Machine-learning estimates, not calculations

Na2O(111) deposited on RbSmS2(11-20)
functional: estimated r2SCAN+rVV10
work of interfacial separation: 0.55 J/m²

Ag(111)/TaSi2(0001)
functional: estimated r2SCAN+rVV10
remark: this method has passed no lab check, and failed one on pairs that react
work of separation (WoS): 2.3 J/m²

I4/mcm SrS2(001) on F-43m SiC(100)
functional: estimated r2SCAN+rVV10
work of interfacial separation: 3.87 J/m²

NbIr(110) deposited on Na2O(111)
functional: estimated r2SCAN+rVV10
remark: this method failed a lab check: work of separation
work of interfacial separation: 1.37 J/m²

Co2Al9(001) deposited on BiOCl(001)
functional: estimated r2SCAN+rVV10
remark: this method failed a lab check: work of separation
work of interfacial separation: 0.47 J/m²

Tl(0001) deposited on ZnTe(110)
functional: estimated r2SCAN+rVV10
remark: this method failed a lab check: work of separation
work of interfacial separation: 0.36 J/m²

Nb2Se(001) deposited on CoAl(110)
functional: estimated r2SCAN+rVV10
work of interfacial separation: 1.79 J/m²

Cu3Au(111)/B-terminated MgB2(0001)
functional: estimated r2SCAN+rVV10
remark: this method has passed no lab check, and failed one on pairs that react
work of separation (WoS): 3.59 J/m²

P4/mmm CoPt(001) on Pm-3m BaSnO3(100)
functional: estimated r2SCAN+rVV10
remark: this method failed a lab check: work of separation
work of interfacial separation: 2.1 J/m²

ZrTe(10-10) deposited on Al(111)
functional: estimated r2SCAN+rVV10
work of interfacial separation: 0.59 J/m²

SrTl(100) deposited on CaAg(001)
functional: estimated r2SCAN+rVV10
work of interfacial separation: 1.56 J/m²

P63/mmc Zr(10-11) on I4/m Ga2Te5(121)
functional: estimated r2SCAN+rVV10
remark: this method failed a lab check: work of separation
work of interfacial separation: 2.94 J/m²

F-43m GaAs(111)A on Pnma SnS(100)
functional: estimated r2SCAN+rVV10
work of interfacial separation: 0.43 J/m²

NiSb(0001) deposited on NiSi2(111)
functional: estimated r2SCAN+rVV10
work of interfacial separation: 3.84 J/m²

I4/m Nb4N5(001) on P63/mmc Zr2InN(0001)
functional: estimated r2SCAN+rVV10
work of interfacial separation: 3.85 J/m²

Co2Si(001) deposited on TeO2(100)
functional: estimated r2SCAN+rVV10
remark: this method failed a lab check: work of separation
work of interfacial separation: 2.41 J/m²

IrO2(101) deposited on VIr3(111)
functional: estimated r2SCAN+rVV10
work of interfacial separation: 3.81 J/m²

VIr3(100) deposited on TiS3(001)
functional: estimated r2SCAN+rVV10
remark: this method failed a lab check: work of separation
work of interfacial separation: 2.66 J/m²

Zr5Ge3(10-10) deposited on SrSnO3(001)
functional: estimated r2SCAN+rVV10
remark: this method failed a lab check: work of separation
work of interfacial separation: 4.18 J/m²

Al(111) deposited on Rh(110)
functional: estimated r2SCAN+rVV10
work of interfacial separation: 5.37 J/m²

AuZn(100) deposited on Mg3Sb2(0001)
functional: estimated r2SCAN+rVV10
remark: this method failed a lab check: work of separation
work of interfacial separation: 1.49 J/m²

Pd7Se2(10-1) deposited on CaWO4(001)
functional: estimated r2SCAN+rVV10
remark: this method failed a lab check: work of separation
work of interfacial separation: 0.69 J/m²

Pd(111) deposited on ZrC(100)
functional: estimated r2SCAN+rVV10
work of interfacial separation: 3.22 J/m²

CdSnAs2(101) deposited on InGaO3(10-10)
functional: estimated r2SCAN+rVV10
work of interfacial separation: 0.54 J/m²